Please note that all values here are machine-learned estimates of the indicated method's results, not actual calculations or measurements. Some random noise has been added.

Entry for C containing the B interstitial and an extra Hf atom between lattice sites as nearest neighbours: ML-estimated HSE06 neutral-state binding energy = about 4.5 eV.
The entry for the NiAl(110)/V2C(111) (ζ-Fe2N structure) junction incorporating a sheet density of 3.0e14 H atoms per cm² (remark: this method has passed no lab check, and failed one on pairs that react) records the ML-estimated r2SCAN+rVV10 relaxed interfacial work of separation as 2.7 J/m².
Checked the ML-estimated r2SCAN+rVV10 work of adhesion (energy per area to part the interface into relaxed surfaces, leaving the impurity where the energy is lower) for the Sn(100)/matlockite-type LaOBr(001) boundary decorated with B at a coverage of 0.92 ML (remark: this method failed a lab check: a work of adhesion's change between two substrates) and got about 0.32 J/m².
Modelling a single Br atom replacing O adjacent to a vacant O site in ZrSiO4 with ML-estimated HSE06, one finds that the neutral-state binding energy is about 1.5 eV.
Evaluating the binding energy (cost of moving the two defects far apart, all species neutral) for B at an interstitial site next to one B atom in place of a host Y atom in bixbyite Y2O3 with ML-estimated HSE06 gives about 3.07 eV.
According to ML-estimated r2SCAN, the dopant segregation energy for the YH2/Si(001) heterointerface hosting a single Au interstitial (remark: an idealized interface) equals -1.5 eV.
For a system consisting of the Ag(111)-on-α-MoB-type MoB(110) interface carrying H at 2/3 monolayer coverage (remark: this method has passed no lab check, and failed one on pairs that react), the ML-estimated r2SCAN+rVV10 relaxed film-substrate work of separation is 1.4 J/m².
The ML-estimated r2SCAN prediction for the segregation energy per atom (most stable interface position minus a position inside the semiconductor) of interstitial W where W (bcc) meets Si(001) (remark: an idealized interface) is -2.74 eV.
For reference, the ML-estimated HSE06 binding energy (neutral pair relative to its separate neutral parts, positive if bound) for Bi substituting for Ge adjacent to substitutional Nb on the Si site in SiGe (F-43m) is about 1.8 eV.
For a single Au interstitial at the Ge(110) face beneath a layer of CoSi2 (remark: an idealized interface), we find the ML-estimated r2SCAN best-site segregation energy (interface minus semiconductor interior) to be about -1.3 eV.
